{"compound": "a-Ga₈Ge₃₃S₂₂Te₃₇", "method": "ML-r2SCAN+rVV10", "remark": "a learned potential made the glass", "density ρ [g/cm³]": 4.75}
{"compound": "a-Ta₀.₆₈Ti₀.₃₂O₂.₃₄", "method": "ML-r2SCAN+rVV10", "remark": "a learned potential made the glass", "density ρ [g/cm³]": 6.63}
{"compound": "amorphous Si50B40Mo10 oxide", "method": "ML-r2SCAN+rVV10", "remark": "a learned potential made the glass", "density ρ [g/cm³]": 2.39}
{"compound": "amorphous Si68Zr25B7 oxynitride with 20% N", "method": "ML-r2SCAN+rVV10", "remark": "a learned potential made the glass", "density ρ [g/cm³]": 3.14}